Estimated by a model fitted to DFT

antiferrodistortive TiSrO3, defect pair of I at the O position and a vacancy on the Sr sublattice (IO–VSr)
functional: ML-DFT-HSE06
E_bind (I_O^3+ + V_Sr^2- ⇌ (I_O-V_Sr)^+, > 0 is attractive): 1.59 eV

monoclinic HfO2 [P21/c], P on Hf's site next to Te on O's site
functional: ML-DFT-HSE06
E_bind (Fermi level in the middle of the gap, > 0 is attractive): 2.03 eV